# Output of a DFT surrogate (not calculations)

Compound  Functional  Remark  Result
melt-quenched amorphous Ga–Si–Te (28 at.% Ga, 10 at.% Si and 62 at.% Te)  ML-r2SCAN+D3  a learned potential made the glass  predicted bandgap without tail states 1.3 eV
melt-quenched amorphous Si-Al-Y-La-O-N (cation ratio Si:Al:Y:La = 70:16:7:7, N/(N+O) = 0.06)  ML-r2SCAN meta-GGA  a learned potential made the glass  predicted E_g (with band tails) 4.0 eV
melt-quenched amorphous Ge–As–Sb–Se (35 at.% Ge, 16 at.% As, 21 at.% Sb and 28 at.% Se)  ML-r2SCAN+D3  a learned potential made the glass  predicted bandgap without tail states 1.2 eV
melt-quenched amorphous SiAlMgOx (Si:Al:Mg = 48:46:6)  ML-HSE06 hybrid DFT  a learned potential made the glass  predicted E_g (with band tails) 5.6 eV
melt-quenched amorphous Si-Y-Sc-O-N (cation ratio Si:Y:Sc = 79:13:8, N/(N+O) = 0.38)  ML-r2SCAN meta-GGA  a learned potential made the glass  predicted E_g (with band tails) 3.3 eV
melt-quenched amorphous Si-La-Al-O-N (cation ratio Si:La:Al = 48:36:16, N/(N+O) = 0.38)  ML-HSE06 hybrid DFT  a learned potential made the glass  predicted E_g (with band tails) 4.1 eV
amorphous Si55Al35Sc10 oxynitride with 30% N  ML-r2SCAN meta-GGA  a learned potential made the glass  predicted E_g (with band tails) 3.2 eV
melt-quenched amorphous SiYTaOx (Si:Y:Ta = 66:22:12)  ML-r2SCAN meta-GGA  a learned potential made the glass  predicted E_g (with band tails) 4.2 eV